niobium ruthenium germanide (Nb5Ru4Ge4) (I4/m), Nb–Ru antisite pair, charge: 0; ML-DFT (r2SCAN); energy to exchange two nearby atoms: 0.65 eV
amorphous Sb35Se46S19; ML-hybrid DFT (HSE06) (remark: a learned potential made the glass); estimated gap without tail states: 1.63 eV
Ni-Pd-Ir compound Ni2Pd2Ir (Cmcm); ML-DFT (r2SCAN); plasma frequency: 4.43 eV
P42/mnm MgF2(110)/Fm-3m Mg2Sn(111) heterojunction; ML-r2SCAN+rVV10 with HSE06 band edges; valence offset (film less substrate): -7.25 eV
glassy Ga13Ge32Sn18Te37; ML-DFT (r2SCAN) (remark: a learned potential made the glass); static dielectric constant: 31.0
InAlP (In content 6.25%)/InGaAs (In content 75%) on GaP(001); ML-HSE06+SOC (remark: this method failed a lab check); hole barrier from the first layer into the second: -1.42 eV
R-3m MgB9N(0001) on F-43m AlSb(110); ML-r2SCAN+rVV10 with HSE06 band edges; valence offset (film less substrate): -0.48 eV
glassy Si0.79Al0.21O1.624N0.18; ML-DFT (r2SCAN) (remark: a learned potential made the glass); formation energy: -2.71 eV/atom
AmOF (R-3m); ML-DFT (r2SCAN); electron effective mass: 12.6 m_e
film of crystalline Hf3Ti on amorphous Al2O3; ML-DFT (r2SCAN) (remark: a learned potential made the glass; this method failed a lab check); effective work function: 3.59 eV
BaSnO3/KNbO3 on PbZr0.25Ti0.75O3(001); an ML model of a dielectric-dependent hybrid+SOC (remark: this method failed a lab check); hole barrier from the first layer into the second: -0.57 eV
vanadium indium nitride (V3In2N2) (P-3m1); ML-DFT (r2SCAN); estimated band gap: 0.00 eV
Be2MgSeS2 (Imm2), vacancy on the Mg sublattice (VMg); ML-DD-RSH-CAM (remark: further charges may be stable); transition level above valence band (0/-1): 1.61 eV
YGa0.75Lu0.25O3/PbTiO3 on SrTiO3(001); an ML model of a dielectric-dependent hybrid+SOC (remark: this method failed a lab check); electron barrier from the first layer into the second: -2.68 eV
Pm-3n Mo3Ga(110) contact on P63/mmc Al5C3N(0001); ML-r2SCAN+rVV10 with HSE06 band edges (remark: this method failed a lab check); electron barrier: 0.60 eV
CaSi2 on top of InGaAs2(110); ML-DFT (r2SCAN); interface energy: -0.38 J/m²